Surrogate-model predictions

* monoclinic ZrO2 in P2_1/c, No. 14, vacancy-mediated B diffusion on the Zr sublattice, net charge -5: ML-predicted r²SCAN migration barrier 2.16 eV
* zincblende ZnSe in F-43m, No. 216, As_i migration, triply positive: ML-predicted r²SCAN migration barrier 0.98 eV
* Al2O3 in C2/m, C migration by the vacancy mechanism, θ-phase, on Al's site, paired with a vacancy of Al, charge -2: ML-predicted HSE06 migration barrier 3.41 eV
* bixbyite Sc2O3 in Ia-3, No. 206, vacancy-mediated W diffusion on the Sc sublattice, doubly negative: ML-r²SCAN migration barrier 3.21 eV
* zincblende CdTe in F-43m, No. 216, vacancy-mediated Ti diffusion on the Cd sublattice, net charge 0: surrogate HSE06 migration barrier 1.46 eV